Approximate values from a learned model for real and hypothetical materials (not first-principles results).

* InCrSeO6 (P-31c), (0001) surface, from the bulk band edges: ML-r2SCAN+U E_vac − E_VBM 6.69 eV
* FeN6W2 (P3m1): ML-r2SCAN (remark: without LO-TO splitting) highest Γ-point phonon frequency 1152 1/cm
* NbO2Br (2L): ML-r2SCAN+rVV10 (remark: this method failed a lab check) separation work 0.251 J/m^2
* tetragonal Cu2CdGeTe4(001) grown on cubic gallium arsenide (100): ML-r2SCAN+rVV10 with HSE06 band edges valence band discontinuity ΔEv (positive if higher in the film) -0.44 eV
* Rb2Pd3US6 (Fmmm): ML-r2SCAN high-frequency dielectric constant ε∞ (r2SCAN) 6.51
* Fe3GaO6 (R-3): ML-r2SCAN modulus of rigidity 86 GPa
* LaSc2Y(108) surface (Amm2): ML-r2SCAN DFT-r2SCAN adsorption energy of atomic nitrogen -3.49 eV
* As38Ga8Te21Se33 glass: ML-r2SCAN with HSE06's shift (remark: a learned potential made the glass; this method failed a lab check) estimated Tauc gap 1.03 eV
* F10PbSe2 (C2/c): ML-r2SCAN+rVV10 (remark: without LO-TO splitting) highest Γ-point phonon frequency 660 1/cm
* Al3CaNi5Ti6Zn (P63/mmc): ML-r2SCAN plasma frequency 1.85 eV
* V2Se (2L): ML-r2SCAN+rVV10 (remark: this method failed a lab check) separation work 0.489 J/m^2
* InAlAs2(110) contacted by Ti3Cu4: ML-r2SCAN with HSE06 band edges (remark: this method failed a lab check) n-SBH 0.36 eV